Crystal	Symmetry	System	Method	Remark	Result
Y3AlSe6	Cmc21	Gd on Se's site, in the growth that favours it most	ML-r2SCAN+rVV10 with HSE06 band edges	further charges may be stable	formation energy with the Fermi level at midgap 2.94 eV
Mg3BeO4	P-43m, No. 215	Ce_Mg, at the allowed chemical potentials that minimize its formation energy	ML-r2SCAN+rVV10 with HSE06 band edges	further charges may be stable	formation energy with the Fermi level at midgap 0.58 eV
K3Na2In4I9	Immm	interstitial Ni	an ML model of the study of a defect (r2SCAN+rVV10, against HSE06's band edges, with one trapped carrier's self-interaction removed)	further charges may be stable	ΔHf of the defect at EF = E_VBM + Eg/2 in its most favorable growth limit 1.61 eV
Sc2GeTe4	Imma, No. 74	Cl_Te, at the allowed chemical potentials that minimize its formation energy	ML-r2SCAN+rVV10 with HSE06 band edges	further charges may be stable	formation energy with the Fermi level at midgap 0.68 eV
Sb2S3	C2/m, No. 12	N_S, at the allowed chemical potentials that minimize its formation energy	ML-r2SCAN+rVV10 with HSE06 band edges	further charges may be stable	formation energy with the Fermi level at midgap 2.22 eV
Ba2P2Se6	P21/c, No. 14	v_Se, at the allowed chemical potentials that minimize its formation energy	ML-r2SCAN+rVV10 with HSE06 band edges	further charges may be stable	formation energy with the Fermi level at midgap 0.51 eV
MgHgCd2S4	I-42m	Li on Cd's site, in the growth that favours it most	ML-r2SCAN+rVV10 with HSE06 band edges	further charges may be stable	formation energy with the Fermi level at midgap 0.43 eV
Na6NBr3	Ibca, No. 73	v_Br, at the allowed chemical potentials that minimize its formation energy	ML-r2SCAN with HSE06 band edges	further charges may be stable	formation energy with the Fermi level at midgap 0.15 eV
Li2MgSiI3S	P-1	N on I's site, in the growth that favours it most	ML-r2SCAN+rVV10 with HSE06 band edges	further charges may be stable	formation energy with the Fermi level at midgap 2.83 eV
Ra2GeO4	P42/ncm, No. 138	Si_i	an ML model of the study of a defect (r2SCAN, against HSE06's band edges, with one trapped carrier's self-interaction removed)	further charges may be stable	ΔHf of the defect at EF = E_VBM + Eg/2 in its most favorable growth limit 4.14 eV
AgZn2BS4	I-42m, No. 121	v_S, at the allowed chemical potentials that minimize its formation energy	ML-r2SCAN with HSE06 band edges	further charges may be stable	formation energy with the Fermi level at midgap 2.49 eV
Sr3P2	I-42d, No. 122	C_P	an ML model of the study of a defect (r2SCAN+rVV10, against HSE06's band edges)	further charges may be stable	ΔHf of the defect at EF = E_VBM + Eg/2 in its most favorable growth limit 2.55 eV
Ga2GeS	I-42d, No. 122	Ge_S, at the allowed chemical potentials that minimize its formation energy	ML-r2SCAN with HSE06 band edges	further charges may be stable	formation energy with the Fermi level at midgap 0.76 eV
CoAs3	Im-3	interstitial H	an ML model of the study of a defect (r2SCAN, against HSE06's band edges)	further charges may be stable	ΔHf of the defect at EF = E_VBM + Eg/2 in its most favorable growth limit 1.45 eV
ZnSnAs2	I-42d	As vacancy, in the growth that favours it most	ML-r2SCAN with HSE06 band edges	further charges may be stable	formation energy with the Fermi level at midgap 1.43 eV
Ba6SrZr(BO3)6	R-3, No. 148	Si_B, at the allowed chemical potentials that minimize its formation energy	ML-r2SCAN with HSE06 band edges	further charges may be stable	formation energy with the Fermi level at midgap 0.20 eV
ordered Ga0.75Al0.25As	P-43m, No. 215	H_i	an ML model of the study of a defect (r2SCAN+rVV10, against HSE06's band edges)	further charges may be stable	ΔHf of the defect at EF = E_VBM + Eg/2 in its most favorable growth limit 2.18 eV
MgCuGeO4	P4122, No. 91	H_i	an ML model of the study of a defect (r2SCAN, against HSE06's band edges)	further charges may be stable	ΔHf of the defect at EF = E_VBM + Eg/2 in its most favorable growth limit 0.85 eV
RaCuS2	Cmcm	Ra on Cu's site, in the growth that favours it most	ML-r2SCAN+rVV10 with HSE06 band edges	further charges may be stable	formation energy with the Fermi level at midgap 2.46 eV
Sr5Ge2N6	P212121, No. 19	In_Sr	an ML model of the study of a defect (r2SCAN, against HSE06's band edges)	further charges may be stable	ΔHf of the defect at EF = E_VBM + Eg/2 in its most favorable growth limit 1.10 eV
Mg3TeO6	R-3, No. 148	Cl_O, at the allowed chemical potentials that minimize its formation energy	ML-r2SCAN with HSE06 band edges	further charges may be stable	formation energy with the Fermi level at midgap 2.04 eV
Ba2MgWO6	Fm-3m	La on Ba's site, in the growth that favours it most	ML-r2SCAN with HSE06 band edges	further charges may be stable	formation energy with the Fermi level at midgap -1.26 eV
GeS2	I41/acd, No. 142	H_S, at the allowed chemical potentials that minimize its formation energy	ML-r2SCAN+rVV10 with HSE06 band edges	further charges may be stable	formation energy with the Fermi level at midgap 1.45 eV
ZnSnSbP	Cc, No. 9	vanadium atom occupying a Sn lattice site, at the allowed chemical potentials that minimize its formation energy	ML-r2SCAN+rVV10 with HSE06 band edges	further charges may be stable	formation energy with the Fermi level at midgap 1.52 eV
VRuP	F-43m, No. 216	Sn_Ru, at the allowed chemical potentials that minimize its formation energy	ML-r2SCAN+rVV10 with HSE06 band edges	further charges may be stable	formation energy with the Fermi level at midgap 2.75 eV
Sr2GaGeN	P21/m, No. 11	Li_Sr, at the allowed chemical potentials that minimize its formation energy	ML-r2SCAN with HSE06 band edges	further charges may be stable	formation energy with the Fermi level at midgap 1.30 eV
HfTiO4	I41/a	Nb on Hf's site, in the growth that favours it most	ML-r2SCAN with HSE06 band edges	further charges may be stable	formation energy with the Fermi level at midgap 0.10 eV
Cs4SiTe4	P-43n, No. 218	N_Te, at the allowed chemical potentials that minimize its formation energy	ML-r2SCAN+rVV10 with HSE06 band edges	further charges may be stable	formation energy with the Fermi level at midgap 3.58 eV
Be3CdTe4	P-43m, No. 215	v_Cd, at the allowed chemical potentials that minimize its formation energy	ML-r2SCAN+rVV10 with HSE06 band edges	further charges may be stable	formation energy with the Fermi level at midgap 0.13 eV
EuGeSbO6	P312, No. 149	v_O, at the allowed chemical potentials that minimize its formation energy	ML-r2SCAN with HSE06 band edges	further charges may be stable	formation energy with the Fermi level at midgap 1.00 eV
CuScS2	P2/m, No. 10	v_S, at the allowed chemical potentials that minimize its formation energy	ML-r2SCAN+rVV10 with HSE06 band edges	further charges may be stable	formation energy with the Fermi level at midgap 2.57 eV
SrSm2PtO5	P4/mbm, No. 127	O_i, at the allowed chemical potentials that minimize its formation energy	ML-r2SCAN with HSE06 band edges	further charges may be stable	formation energy with the Fermi level at midgap 1.06 eV